Machine-learning estimates, not calculations

| formula | system | theory | Eb for N_O⁰ + N_O²⁺ -> (N_O–N_O)²⁺ (positive means attraction) [eV] |
|---|---|---|---|
| monoclinic HfO2 | N_O–N_O complex | estimated HSE | 3.17 |